Estimates for ideal, clean interfaces

1. hexagonal Pr(0001)/rhombohedral Ga2O3(0001) stack: estimated r2SCAN+rVV10 (remark: this method failed a lab check: work of separation) work of separation 2.6 J/m²
2. RuAl(110)/OsO2(101) (rutile structure) stack: estimated r2SCAN+rVV10 (remark: this method has passed no lab check, and failed one on pairs that react) work of separation 3.2 J/m²
3. C2/m CuAl(001) on Fm-3m NdTe(100): estimated r2SCAN+rVV10 work of separation 1.6 J/m²
4. hexagonal YB2(10-11)/tetragonal Pt3Ge(101) stack: estimated r2SCAN+rVV10 work of separation 3.4 J/m²
5. cubic HoRh(100)/orthorhombic YCuS2(100) stack: estimated r2SCAN+rVV10 (remark: this method failed a lab check: work of separation) work of separation 2.1 J/m²
6. hexagonal Ru(0001)/cubic ZrIr3(100) stack: estimated r2SCAN+rVV10 work of separation 5.4 J/m²
7. Be(0001)/GeO2(110) (rutile structure) stack: estimated r2SCAN+rVV10 (remark: this method failed a lab check: a work of adhesion's change between two substrates) work of separation 1.2 J/m²
8. cubic MgPd(110)/hexagonal SrPd5(11-21) stack: estimated r2SCAN+rVV10 work of separation 2.6 J/m²
9. orthorhombic CrB(010)/orthorhombic ZrGe(001) stack: estimated r2SCAN+rVV10 work of separation 3.4 J/m²
10. Ir(001) on AlN(11−20) (wurtzite structure): estimated r2SCAN+rVV10 (remark: this method failed its lab check) work of separation 3.1 J/m²
11. TaN(10-11) [P-62m]/cubic YbHg(110) stack: estimated r2SCAN+rVV10 work of separation 2.4 J/m²
12. monoclinic Sr2B2O5(001)/tetragonal NdOBr(001) stack: estimated r2SCAN+rVV10 work of separation 0.3 J/m²